Compound	Space group	Case	Method	Remark	Result
YScW₂O₉	F222	tungsten-on-yttrium antisite (WY)	ML-HSE06	further charges may be stable	ε(−/0) − Ev 4.66 eV
Ti₃Si₂	P4/mbm	-	ML-r²SCAN	-	modulus of elasticity in shear 112 GPa
Ti9O17	P-1	-	ML-r2SCAN+U	without LO-TO splitting	highest Γ-point phonon frequency 813 1/cm
glassy Si₇As₁₄Te₂₄Se₅₅	-	-	ML-r2SCAN+D3	a learned potential made the glass	predicted Eg (without band tails) 1.39 eV
MgSc₁₀Ta₂Tl₁₂Sn	Fm3̄m	-	ML-r²SCAN	without LO-TO splitting	highest Γ-point phonon frequency 233 1/cm
Y₂O₃–GaN interface	-	-	ML-r2SCAN with hybrid band edges	a learned potential made the glass; this method failed a lab check	conduction-edge offset (Y₂O₃ relative to GaN) 1.30 eV
CdI₂O₆ in bilayer form	-	-	ML-r2SCAN+rVV10	this method failed a lab check	W_sep 0.789 J m⁻²
orthorhombic Ba₃P₄(110) with a rhombohedral BaTiO₃(112̄0) overlayer	-	-	ML-r2SCAN+rVV10 with HSE06 band edges	-	VBM of BaTiO₃ relative to Ba₃P₄ -3.09 eV
glassy Co₅₆Zr₁₃N₂₀H₁₁ (2.636 g/cc)	-	-	ML-r2SCAN+rVV10	a learned potential made the glass	E 211 GPa
La₃ScS₆	R3̄	-	ML-r2SCAN+rVV10	-	lattice contribution to the thermal conductivity at 300 K (directional average, single isotope per element, r2SCAN + BTE) 3.20 W/mK
CuAlO₂ (cuprous aluminate)	Pna2₁	(010) face, from the bulk band edges	ML-HSE06	-	valence band maximum below the vacuum level 6.48 eV
Sc₂HfO₅	Pnma	-	ML-r²SCAN	-	r2SCAN high-frequency relative permittivity 4.97
Dy₄Ti₃Au₃S₁₀O₂	P2/m	-	ML-r2SCANh	-	static dielectric constant 20.0
SrZrO₃/BaₓSr₁₋ₓZrO₃ (x = 0.5) heterojunction on a (001) Ba₀.₅Ca₀.₅Hf₀.₂₅Sn₀.₇₅O₃ substrate	-	-	an ML model of a dielectric-dependent hybrid+SOC	this method failed a lab check	VBM of SrZrO₃ relative to Ba₀.₅Sr₀.₅ZrO₃ -0.04 eV
glassy La₁₆P₃₇Te₄₇	-	-	ML-r2SCAN+rVV10	a learned potential made the glass	E 26.5 GPa
YGeO₃	Pna2₁	(100) face	ML-r²SCAN	-	E_surf 0.81 J m⁻²